Machine-learning estimates for materials that may not exist

ML-r2SCAN meta-GGA predicts that SrNiIr (P63/mmc) has a lowest Drude plasma frequency of 1.02 eV.

ML-r2SCAN meta-GGA predicts that RhNiPd (Cmcm) has a cohesive energy per atom with spin-orbit coupling (SOC) of 4.63 eV/atom.

ML-r2SCAN meta-GGA gives PbCs2P4O12 (I-4) a square of the largest thickness-shear coupling factor k of 7.3 %.

ML-r2SCAN+rVV10 predicts that HfAl3Y3S8 (R-3m) has a stiffness coefficient c44 of 43.3 GPa.

ML-r2SCAN meta-GGA predicts that Ag3InTe4 (P-43m) has an ε_2^inter(0.75 eV) of 16.1.

ML-HSE06 hybrid DFT gives AlCsAs2Se5 (P1) an estimated smallest direct band-gap energy E_g,dir of 2.48 eV.

ML-r2SCAN meta-GGA predicts that SrGe4O9 (P321) has a cohesive energy (E_coh) of 5.13 eV/atom.

ML-r2SCAN shifted to the HSE06 gap gives ScTiVO6 (P3) a real part of the refractive index at 589 nm with the electric field perpendicular to c of 2.55.

ML-r2SCAN meta-GGA predicts that La6Mn4CuSi3Ge4 (P-3) has a solar absorptance at zero transmittance of 51.1 %.

ML-r2SCAN meta-GGA predicts that V7ReSbAu (Pmma) has an electrical resistivity times electron MFP of 20.5 ×10⁻¹⁶ Ω m².

ML-r2SCAN meta-GGA gives Ni8ZrSr3 (R3m) a Young's modulus of 97 GPa.

ML-r2SCAN meta-GGA gives Mn2YCN (P4/mmm) a cohesive energy per atom with spin-orbit coupling (SOC) of 5.18 eV/atom.

ML-r2SCAN+SOC gives C6H4CuP5 (P-1) a CB spin splitting of 0.0 meV.

ML-r2SCAN meta-GGA gives IrNi2ScB (P4/mmm) a characteristic Debye temperature Θ of 360 K.

ML-HSE06 hybrid DFT gives Sn2TlNaBr6 (R3) an estimated band gap with SOC of 2.84 eV.

ML-r2SCAN+rVV10 gives Pd(111) on TaN-ended Ta2N(−12−11) (ε-Fe2N structure) (remark: this method failed a lab check) a wetting angle θ of 0 °.

ML-r2SCAN meta-GGA gives Zn2Dy (Imma) an ε_2^inter(0.75 eV) of 48.4.

ML-r2SCAN meta-GGA gives Y2CdO4 (I41/a) (at 300 K) a median lifetime of heat-carrying phonons of 24.4 ps.

ML-r2SCAN meta-GGA predicts that BaEr2O3 (I4/m) (remark: 4f moments left out) has a magnetic moment per atom of 0.000 μB/atom.

ML-r2SCAN meta-GGA gives ZnSrSbF (P4/nmm) a stiffness coefficient c33 of 61 GPa.

ML-r2SCAN meta-GGA predicts that Ag4Zr6Y4B9 (P6_3mc) has a phonon contribution to the Helmholtz free energy (T = 100 K) of 50.5 meV atom⁻¹.

ML-r2SCAN meta-GGA gives RbIO4 (Pnma) a phonon contribution to the Helmholtz free energy (T = 200 K) of 31.2 meV atom⁻¹.

ML-r2SCAN meta-GGA predicts that Sn4Pt3Ba2C (P-4m2) has a volume-normalised absorption cross-section of a small spherical particle in water over 700–1350 nm of 6.08 μm²/μm³.

ML-r2SCAN meta-GGA gives Nb5Ti3 (Cmmm) a stiffness coefficient c12 of 124 GPa.

ML-HSE06 hybrid DFT predicts that Mo3HSF23 (Pnma) has an electronic contribution to the polarizability of 23.6 Å³ per formula unit.

ML-r2SCAN+rVV10 gives the (001) facet of ordered TlSn0.5Si0.5Te2 (Fmm2) (from the bulk band edges) a conduction band minimum below the vacuum level of 3.87 eV.

ML-r2SCAN meta-GGA predicts that MnW (P2_1/m) has a D(E_F) with spin-orbit interaction of 0.66 per eV per atom.

ML-r2SCAN+rVV10 gives BiNd6O5 (C2/m) a reflectance at a wavelength of 633 nm of 36.7 %.

ML-r2SCAN+rVV10 gives B-Si glass (49 at.% Si, balance B, ρ = 2.311 g/cm³) (remark: a learned potential made the glass; the potential biases the coordination) an average coordination number Z of 4.7.

ML-r2SCAN meta-GGA predicts that SmH3 (P6_3cm) has an electron effective mass m_e* along the c direction of 0.41 m_0.

ML-HSE06 hybrid DFT gives the F_S defect in NiAgSbS3 (P2_12_12_1) (remark: further charges may be stable) a (+1/0) CTL below the CBM of 0.92 eV.

ML-r2SCAN meta-GGA gives CaIr2O6 (R3) an average phonon frequency of 368 1/cm.